F₆ZnZr [Cmme, no. 67] | ML-DFT-r2SCAN | wavenumber ν̃ of the most intense IR line: 462 cm^-1
BiNO₄ [P2₁/c, no. 14] | ML-DFT-r2SCAN | wavenumber ν̃ of the most intense IR line: 1371 cm^-1
LiC₃O₃N₃H₃Cl [R3m, no. 160] | ML-DFT-r2SCAN | wavenumber ν̃ of the most intense IR line: 3185 cm^-1
CaCoO₅Sr₂ [I4/mcm, no. 140] | ML-r²SCAN+U and HSE06 | wavenumber ν̃ of the most intense IR line: 650 cm^-1
Au₂F₁₂Mg [C2, no. 5] | ML-r²SCAN+rVV10 and r²SCAN | wavenumber ν̃ of the most intense IR line: 586 cm^-1
PtPbSe [Pca21] | ML-DFT-r2SCAN | wavenumber ν̃ of the most intense IR line: 136 cm^-1
CsH₄O₅Ta [P1̄, no. 2] | ML-DFT-r2SCAN | wavenumber ν̃ of the most intense IR line: 2845 cm^-1
NiCr2PtO6 [R3] | ML-r²SCAN+U and HSE06 | wavenumber ν̃ of the most intense IR line: 537 cm^-1
Au₂O₅Zn₂ [P6₃mc, no. 186] | ML-r²SCAN+rVV10 and r²SCAN | wavenumber ν̃ of the most intense IR line: 575 cm^-1
CoF₅K₂ [Pnma, no. 62] | ML-r²SCAN+U and HSE06 | wavenumber ν̃ of the most intense IR line: 513 cm^-1
AcPO4 [C2/c] | ML-DFT-r2SCAN | wavenumber ν̃ of the most intense IR line: 1018 cm^-1
B2TiO5 [Cmc21] | ML-DFT-r2SCAN | wavenumber ν̃ of the most intense IR line: 918 cm^-1